Surrogate-model predictions

estimated r2SCAN+rVV10 run on Ho(0001) on top of V₃B₂(100) finished: work of separation per unit area = 3.89 J/m2
estimated r2SCAN+rVV10 run on Pb(111) on top of TiSi(110) finished: work of separation per unit area = 1.45 J/m2
estimated r2SCAN+rVV10 run on NiO(100) on top of LiF(100) finished: work of separation per unit area = 1.64 J/m2
estimated r2SCAN+rVV10 run on Cmce CoGe2(111) on P63/mmc RhTe(10-10) finished: work of separation per unit area = 1.64 J/m2
estimated r2SCAN+rVV10 run on DyH₂(111) on top of Cr₅B₃(112) finished: work of separation per unit area = 3.2 J/m2
estimated r2SCAN+rVV10 run on P6/mmm MgB2(10-10) on Pnma Ca2Ge(100) (remark: this method failed a lab check: work of separation) finished: work of separation per unit area = 1.82 J/m2
estimated r2SCAN+rVV10 run on F-43m GaAs(100) on P4/nmm BaHfN2(001) finished: work of separation per unit area = 1.3 J/m2
estimated r2SCAN+rVV10 run on SrCl₂(110) on top of Ag₂BaSnSe₄(001) finished: work of separation per unit area = 0.45 J/m2
estimated r2SCAN+rVV10 run on Cmcm ZrSi2(001) on I41md TaP(001) finished: work of separation per unit area = 3.99 J/m2
estimated r2SCAN+rVV10 run on interface between Fe(110) and rock salt-structured MgO(110) (remark: this method failed a lab check: a work of adhesion's change between two substrates) finished: interface separation energy = 2.11 J/m2
estimated r2SCAN+rVV10 run on C2/m CuAl(001) on Pnnm Pd2B(010) finished: work of separation per unit area = 2.79 J/m2
estimated r2SCAN+rVV10 run on YI₃(0001) on top of Cu₂HgSiS₄(010) finished: work of separation per unit area = 0.23 J/m2